Surrogate-model predictions

1. L12 HfIr₃ (111)/orthorhombic Co₂Si (001) interface: ML-estimated r2SCAN+rVV10 work per unit area to separate the interface into two free surfaces 4.76 J m⁻²
2. chalcopyrite AgGaTe₂ (101)/hexagonal BN (0001) interface: ML-estimated r2SCAN+rVV10 work per unit area to separate the interface into two free surfaces 0.23 J m⁻²
3. Pd(111) on Ti-ended Ti5Si3(0001) (Mn5Si3 structure): ML-estimated r2SCAN+rVV10 (remark: this method has passed no lab check, and failed one on pairs that react) reversible work per unit area to separate the interface into two free surfaces 4.66 J m⁻²
4. Pmmn Cu3Sn(100) on R-3m As(0001): ML-estimated r2SCAN+rVV10 work per unit area to separate the interface into two free surfaces 0.86 J m⁻²
5. hexagonal ZnO (112̄0)/trigonal MgBe₂N₂ (0001) interface: ML-estimated r2SCAN+rVV10 work per unit area to separate the interface into two free surfaces 1.79 J m⁻²
6. cubic NiMnSb (110)/tetragonal MgF₂ (110) interface: ML-estimated r2SCAN+rVV10 (remark: this method failed a lab check: work of separation) work per unit area to separate the interface into two free surfaces 0.5 J m⁻²
7. tetragonal Hf₂Si (101)/orthorhombic Ag₂BaSnSe₄ (001) interface: ML-estimated r2SCAN+rVV10 (remark: this method failed a lab check: work of separation) work per unit area to separate the interface into two free surfaces 1.92 J m⁻²
8. orthorhombic CoB (110)/cubic CdS (100) interface: ML-estimated r2SCAN+rVV10 (remark: this method failed a lab check: work of separation) work per unit area to separate the interface into two free surfaces 2.14 J m⁻²
9. cubic ZrN (100)/D03 LaMg₃ (111) interface: ML-estimated r2SCAN+rVV10 work per unit area to separate the interface into two free surfaces 1.63 J m⁻²
10. Pu2C3-type Y₂C₃ (100)/hexagonal MoN (101̄0) interface: ML-estimated r2SCAN+rVV10 work per unit area to separate the interface into two free surfaces 2.72 J m⁻²
11. Fm-3m ZrO2(111) on P-1 HfZrO4(001) [baddeleyite (001)]: ML-estimated r2SCAN+rVV10 work per unit area to separate the interface into two free surfaces 1.75 J m⁻²
12. P63/mmc Ti2GaC(0001) on Pmc21 AlGaN2(100) [wurtzite (11-20)]: ML-estimated r2SCAN+rVV10 (remark: this method failed a lab check: work of separation) work per unit area to separate the interface into two free surfaces 3.65 J m⁻²
13. Ca (001)/MoO₂ (010): ML-estimated r2SCAN+rVV10 (remark: this method has passed no lab check, and failed one on pairs that react) reversible work per unit area to separate the interface into two free surfaces 2.63 J m⁻²
14. hexagonal Hf (101̄0)/hexagonal CdS (101̄0) interface: ML-estimated r2SCAN+rVV10 (remark: this method failed a lab check: work of separation) work per unit area to separate the interface into two free surfaces 2.35 J m⁻²
15. hexagonal TaB₂ (101̄2)/tetragonal LaCuOS (001) interface: ML-estimated r2SCAN+rVV10 (remark: this method failed a lab check: work of separation) work per unit area to separate the interface into two free surfaces 2.78 J m⁻²
16. P-3m1 Ta2C(0001) on R-3c GaF3(01-12): ML-estimated r2SCAN+rVV10 (remark: this method failed a lab check: work of separation) work per unit area to separate the interface into two free surfaces 1.96 J m⁻²